Cu$_{4}$CrVSO$_{9}$ in Imm2 by ML-HSE => electronic permittivity 4.39
LaCrO4 (lanthanum chromate(V)) in Cmcm, no. 63 by ML-r²SCAN+U and HSE06 => electronic permittivity 3.80